crystal, symmetry, system, theory, CBM depth below vacuum [eV]
Ag2Al2SeS3(001), C2, from the bulk band edges, ML-r2SCAN, 3.9
Ag14Sn2Se9(01-1), P-1, from the bulk band edges, ML-HSE06, 4.5